Within ML-r2SCAN+rVV10, the X1-La2SiO5(100)/cubic KBr(100) interface (remark: this method failed a lab check) is found to have an ideal work of separation (W_sep) of 0.5 J m⁻².
a fcc Rh(111)/trigonal La2O3(0001) stack was studied in ML-r2SCAN+rVV10 with HSE06 band edges (remark: this method failed a lab check), where its n-SBH equals 2.6 eV.